Neural-network predictions:

MgNb6O16 (space group Pm) was studied in ML-r2SCAN, where its electronic permittivity by r2SCAN equals 5.27.
BaZnO2 (space group Pnma) was studied in ML-HSE06, where its electronic permittivity equals 3.77.
Hf7SnO16 (space group I-4m2) was studied in ML-r2SCAN, where its electronic permittivity equals 4.66.
CaZnO2 (space group P3m1) was studied in ML-HSE06, where its electronic permittivity equals 3.43.